Estimated by a model fitted to DFT

Q: What does ML-predicted HSE06 hybrid DFT give for N on O's site next to Na on Ga's site in β-Ga2O3 in C2/m (remark: shallow levels aren't counted)?
A: The (+2/+1) defect level above the top of the valence band is 1.65 eV.

Task: estimate the ML-estimated HSE06 hybrid DFT result for a complex of a Na-on-Ga substitution and a Mg-on-Ga substitution in wurtzite gallium mononitride.
Answer: complex binding energy ((Mg_Ga–Na_Ga)^0 from Mg_Ga^0 + Na_Ga^0, positive if bound) 0.82 eV

Q: What does ML-predicted HSE06 hybrid DFT give for a complex of N in an interstitial position and a substitutional Sn dopant in carbon in Fd-3m, No. 227?
A: The complex binding energy ((Sn_C–N_i)^0 from Sn_C^0 + N_i^0, positive if bound) is 0.49 eV.

Task: estimate the surrogate HSE06 hybrid DFT result for a complex of vanadium in an interstitial position and O in an interstitial position in elemental silicon-I.
Answer: complex binding energy (E_F at midgap, positive if bound) 0.79 eV

Task: estimate the ML-estimated HSE06 hybrid DFT result for a complex of a Cd-on-Hf substitution and an Al-on-Hf substitution in ferroelectric orthorhombic hafnium(IV) oxide (remark: shallow levels aren't counted).
Answer: (−1/−3) defect level above the top of the valence band 1.7 eV

Q: What does surrogate HSE06 hybrid DFT give for a complex of a Mn-on-Ge substitution and a Ca-on-Ge substitution in rutile germanium(IV) oxide (remark: shallow levels aren't counted)?
A: The (+1/0) defect level above the top of the valence band is 0.67 eV.

Task: estimate the ML-predicted HSE06 hybrid DFT result for diffusion of interstitial C in rock-salt magnesium monoxide in Fm-3m, No. 225 (q = -2).
Answer: migration barrier 2.24 eV

Q: What does ML-HSE06 hybrid DFT give for a complex of F in an interstitial position and a Te-on-O substitution in cubic diindium trioxide (remark: shallow levels aren't counted)?
A: The (+5/+3) defect level below the bottom of the conduction band is 1.73 eV.

Q: What does ML-predicted HSE06 hybrid DFT give for a complex of a Ti-on-C substitution and a Sc-on-Si substitution in 4H-carborundum?
A: The complex binding energy (E_F at midgap, positive if bound) is 0.33 eV.

Task: estimate the surrogate HSE06 hybrid DFT result for a complex of a Ti-on-Ca substitution and a Mo-on-Ca substitution in cubic calcium difluoride (remark: shallow levels aren't counted).
Answer: (+1/0) defect level above the top of the valence band 6.24 eV

Task: estimate the ML-HSE06 hybrid DFT result for a complex of Mn in an interstitial position and Fe in an interstitial position in beta-trisilicon tetranitride.
Answer: complex binding energy ((Fe_i–Mn_i)^-2 from Fe_i^-1 + Mn_i^-1, positive if bound) 0.93 eV

Task: estimate the estimated r2SCAN meta-GGA result for diffusion of interstitial P in zinc-blende ZnTe in F-43m, No. 216 (q = 0).
Answer: migration barrier 0.57 eV

Task: estimate the ML-predicted HSE06 hybrid DFT result for La on Zr's site next to interstitial Ni in monoclinic ZrO2 in P21/c.
Answer: complex binding energy (neutral pair from neutral constituents, positive if bound) 2.98 eV

Task: estimate the surrogate HSE06 hybrid DFT result for a complex of a Ga-on-Cu substitution and a B-on-Cu substitution in red copper oxide in Pn-3m, No. 224.
Answer: complex binding energy ((B_Cu–Ga_Cu)^0 from B_Cu^0 + Ga_Cu^0, positive if bound) 0.22 eV

Task: estimate the ML-HSE06 hybrid DFT result for a complex of a Zn-on-Al substitution and a C-on-N substitution in wurtzite aluminium nitride in P6_3mc, No. 186 (remark: shallow levels aren't counted).
Answer: (−1/−2) defect level above the top of the valence band 2.9 eV

Q: What does ML-predicted r2SCAN meta-GGA give for diffusion of interstitial vanadium in ordered zinc-blende SiGe in F-43m, No. 216 (q = 0)?
A: The migration barrier is 1.36 eV.